Machine-learning estimates, not calculations

Q: What does surrogate DFT-HSE06 give for the Re_W-Li_W associate in 2H-tungsten diselenide (space group #194)?
A: The binding energy (neutral defects, positive if bound) is 1.54 eV.

Task: estimate the estimated DFT-HSE06 result for the Liᵢ-Ag_Si associate in Si (silicon).
Answer: binding energy (EF at the CBM, positive if bound) 1.22 eV

Task: estimate the estimated DFT-HSE06 result for the Ru_Si-B_Si associate in 4H-silicon carbide.
Answer: binding energy (neutral defects, positive if bound) 1.97 eV

Task: estimate the ML-estimated DFT-HSE06 result for the Fᵢ-Cd_Sc associate in cubic scandia (space group #206).
Answer: binding energy (neutral defects, positive if bound) 0.88 eV

Q: What does ML-predicted DFT-HSE06 give for the Y_Ge-C_O associate in quartz-type germania?
A: The binding energy ((C_O-Y_Ge)⁰ from C_O⁺¹ + Y_Ge⁻¹, positive if bound) is 1.88 eV.

Q: What does surrogate DFT-HSE06 give for Fe on Al's site next to Na on Al's site in alpha-Al2O3 (space group R-3c)?
A: The binding energy (EF at the CBM, positive if bound) is -1.32 eV.

Task: estimate the ML-estimated DFT-HSE06 result for the Fᵢ-Si_Zn associate in ZnO (zinc(II) oxide).
Answer: binding energy (neutral defects, positive if bound) 3 eV

Q: What does surrogate DFT-HSE06 give for the Y_Ce-Ti_Ce associate in fluorite cerium dioxide?
A: The binding energy ((Ti_Ce-Y_Ce)⁰ from Ti_Ce⁺¹ + Y_Ce⁻¹, positive if bound) is 0.5 eV.

Q: What does ML-estimated DFT-HSE06 give for the Zn_Zr-N_O associate in monoclinic zirconium dioxide (space group #14)?
A: The binding energy ((N_O-Zn_Zr)⁺³ from N_O⁺⁴ + Zn_Zr⁻¹, positive if bound) is 3.43 eV.

Task: estimate the ML-predicted DFT-HSE06 result for the Zr_Cd-Ge_Cd associate in CdTe (cadmium telluride).
Answer: binding energy ((Ge_Cd-Zr_Cd)⁰ from Ge_Cd⁰ + Zr_Cd⁰, positive if bound) 0.27 eV

Q: What does ML-estimated DFT-HSE06 give for the O_N-Li_B associate in c-boron nitride?
A: The binding energy ((Li_B-O_N)⁰ from Li_B⁻¹ + O_N⁺¹, positive if bound) is 2.53 eV.

Task: estimate the ML-DFT-HSE06 result for Al on In's site next to a vacancy of Ga in InGaZnO4 (space group P2/m) (an ordered alloy).
Answer: binding energy ((Al_In-v_Ga)⁰ from Al_In⁰ + v_Ga⁰, positive if bound) 0.18 eV

Task: estimate the ML-predicted DFT-HSE06 result for Li on Hf's site next to Sn on Hf's site in monoclinic HfO2 (space group P21/c).
Answer: binding energy ((Li_Hf-Sn_Hf)⁰ from Li_Hf⁰ + Sn_Hf⁰, positive if bound) 0.25 eV

Q: What does ML-estimated DFT-HSE06 give for the Coᵢ-Ta_Ga associate in GaN (gallium(III) nitride)?
A: The binding energy (neutral defects, positive if bound) is 0.54 eV.

Task: estimate the estimated DFT-HSE06 result for a vacancy of Si next to a vacancy of Si in ZrSiO4 (space group I41/amd).
Answer: binding energy ((v_Si-v_Si)⁻⁵ from v_Si⁻⁴ + v_Si⁻¹, positive if bound) -0.36 eV

Task: estimate the ML-estimated DFT-HSE06 result for the Cᵢ-Ga_Si associate in low quartz (silicon dioxide).
Answer: binding energy ((Ga_Si-Cᵢ)⁻¹ from Ga_Si⁻¹ + Cᵢ⁰, positive if bound) 0.46 eV